# Machine-learning estimates for real and hypothetical materials

We ran ML-r2SCAN on Mg2Nb5O9 [P-31m, #162] and found that its mean linear CTE at 300 K is 5.7 ppm/°C.

We ran ML-r2SCAN on LaFeSi3 [I4mm, #107] and found that its mean linear CTE at 300 K is 10.9 ppm/°C.

We ran ML-r2SCAN+rVV10, quasi-harmonic to first order on Ca5Ge5S6O4 [Pmn21, #31] and found that its mean linear thermal expansion coefficient at 300 K from r2SCAN is 13.1 ppm/°C.

We ran ML-r2SCAN, quasi-harmonic to first order on K2Li6Bi3AsP8 [P1, #1] and found that its mean linear thermal expansion coefficient at 300 K from r2SCAN is 21.8 ppm/°C.

We ran ML-r2SCAN on ordered Ti3Si0.25Ge0.75 [Pma2, #28] and found that its mean linear CTE at 300 K is 9.1 ppm/°C.

We ran ML-r2SCAN, quasi-harmonic to first order on CaMgTe2 [Pmmn, #59] and found that its mean linear thermal expansion coefficient at 300 K from r2SCAN is 18.5 ppm/°C.

We ran ML-r2SCAN, quasi-harmonic to first order on UYC2 [Pnma, #62] and found that its mean linear thermal expansion coefficient at 300 K from r2SCAN is 6.6 ppm/°C.

When Mo2AlC [P63/mmc, #194] is calculated with ML-r2SCAN, quasi-harmonic to first order, the mean linear thermal expansion coefficient at 300 K from r2SCAN is 7.0 ppm/°C.

When ordered Ga0.75Al1.25O3 [Ia-3d, #230] is calculated with ML-r2SCAN, quasi-harmonic to first order, the mean linear thermal expansion coefficient at 300 K from r2SCAN is 7.2 ppm/°C.

When tripotassium tetracyanocuprate [R3c, #161] is calculated with ML-r2SCAN, the mean linear CTE at 300 K is 27.6 ppm/°C.

We ran ML-r2SCAN, quasi-harmonic to first order on CaGd2O2F4 [I4/mmm, #139] and found that its mean linear thermal expansion coefficient at 300 K from r2SCAN is 15.0 ppm/°C.

When RuOsB4 [P-6m2, #187] is calculated with ML-r2SCAN, quasi-harmonic to first order, the mean linear thermal expansion coefficient at 300 K from r2SCAN is 4.7 ppm/°C.